Surrogate-model predictions

## zinc-blende GaP, complex of In replacing a Ga atom and Ta on the Ga site
ML-predicted HSE06 results
binding energy (positive if they attract) (between neutral defects): 0.1 eV

## monoclinic ZrO2, F_O-I_O complex
ML-HSE06 results
binding energy (positive if they attract) (Fermi level at the conduction band's bottom): 0.66 eV

## germanium, P occupying one Ge site with the K_i defect as its nearest neighbour
ML-estimated HSE06 results
binding energy when E_F lies at the conduction band's bottom: 0.13 eV

## 4H-SiC, Cl_C-Ti_Si complex
estimated HSE06 results
binding energy (positive if they attract) (Cl_C(-1) + Ti_Si(0) → Cl_C–Ti_Si(-1)): 1.51 eV

## h-BN (space group P63/mmc), Li on B's site next to interstitial Cr
surrogate HSE06 results
complex binding energy for total charge 0: 4.15 eV

## NiSi (space group Pnma), W migration by the vacancy mechanism, orthorhombic, on Si's site, paired with a vacancy of Si
surrogate r2SCAN results
migration enthalpy: 1.91 eV

## zinc-blende AlAs, K_i-Li_i complex
estimated HSE06 results
binding energy (positive if they attract) (Fermi level at the valence band's top): -0.25 eV

## monoclinic HfO2, Li on Hf's site next to P on Hf's site
surrogate HSE06 results
binding energy (Fermi level at the conduction band's bottom): -1.08 eV

## HfZrO4 (space group Pc), one Fe atom in place of a host Zr atom paired with Lu on the Hf sublattice at nearest-neighbour distance, an ordered alloy
surrogate HSE06 results
remark: shallow levels aren't counted
transition level for -4/-5 relative to the VBM: 5.57 eV

## wurtzite ZnO, extra Li atom between lattice sites in the first coordination shell of In on the Zn sublattice
estimated HSE06 results
energy lowering upon pairing, In_Zn(+1) + Li_i(+1) → In_Zn–Li_i(+2): -0.49 eV

## TiC (space group Fm-3m), vacancy-assisted K on Ti sites (with V_Ti), rock-salt
surrogate r2SCAN results
long-range migration barrier: 4.65 eV

## wurtzite GaN, complex of Cl replacing a N atom and S in place of one N atom
ML-predicted HSE06 results
binding energy at E_F = the conduction band's bottom: 0 eV

## HfSiO4 (space group I41/amd), Ge on the Si sublattice next to a vacancy on the Hf sublattice
surrogate HSE06 results
remark: shallow levels aren't counted
energy of the -4/-6 transition above the valence band top: 6.83 eV

## zinc-blende InP, Na_In-V_In complex
ML-predicted HSE06 results
defect-pair binding energy for Na_In(-1) + v_In(0) → Na_In–v_In(-1): 1.09 eV

## α-Al2O3 (space group R-3c), vacancy of Al next to interstitial Be
ML-HSE06 results
remark: shallow levels aren't counted
ε(0/-1) referenced to the valence band edge: 1.44 eV

## cubic gallium monoarsenide, complex of a chlorine substitutional on arsenic and vanadium in an interstitial position
ML-estimated DFT-HSE06 results
remark: shallow levels aren't counted
donor level (+/0) above Ev: 1.07 eV